Rough figures, taken from calculations and perturbed at random.

The approximate r2SCAN result for the activation energy of diffusion of Ga migration by the vacancy mechanism in Cu (Fm-3m, fcc, on Cu's site, paired with a vacancy of Cu) is about 2.08 eV.
Using approximate r2SCAN, we find that the activation energy of diffusion for Pd migration by the vacancy mechanism in Pt (Fm-3m, fcc, on Pt's site, paired with a vacancy of Pt) is about 1.58 eV.
With the approximate r2SCAN functional, the activation energy of diffusion for W-vacancy-assisted migration of W-site Co in cubic W (Im-3m, bcc) works out to 5.83 eV.
Our approximate r2SCAN estimate of the activation energy of diffusion for Rh-vacancy-assisted migration of Rh-site In in cubic Rh (Fm-3m, fcc) is 3.2 eV.
The predicted activation energy of diffusion for Nb-vacancy-assisted migration of Nb-site Ge in cubic Nb (Im-3m, bcc), using approximate r2SCAN, is about 3.5 eV.
For Ta-vacancy-assisted migration of Ta-site Al in cubic Ta (Im-3m, bcc), approximate r2SCAN gives the activation energy of diffusion as 3.22 eV.
When Pt-vacancy-assisted migration of Pt-site Au in cubic Pt (Fm-3m, fcc) is treated with approximate r2SCAN, the activation energy of diffusion is about 1.68 eV.
If you need the activation energy of diffusion for Ni-vacancy-assisted migration of Ni-site Ge in cubic Ni (Fm-3m, fcc), approximate r2SCAN gives 2.9 eV.
Q: What is the approximate r2SCAN activation energy of diffusion for Cr migration by the vacancy mechanism in Rh (Fm-3m, fcc, on Rh's site, paired with a vacancy of Rh)? A: 3.70 eV.
The activation energy of diffusion that approximate r2SCAN assigns to Ti-vacancy-assisted migration of Ti-site Mg in hexagonal Ti (P6_3/mmc, hcp) is 3.49 eV.
Here the activation energy of diffusion for Mn migration by the vacancy mechanism in Nb (Im-3m, bcc, on Nb's site, paired with a vacancy of Nb) is given by approximate r2SCAN as 3.28 eV.
The approximate r2SCAN prediction for the activation energy of diffusion of Ni-vacancy-assisted migration of Ni-site Nb in cubic Ni (Fm-3m, fcc) is 2.79 eV.
Approximate r2SCAN predicts the activation energy of diffusion for Ta-vacancy-assisted migration of Ta-site vanadium in cubic Ta (Im-3m, bcc) to be 4.17 eV.
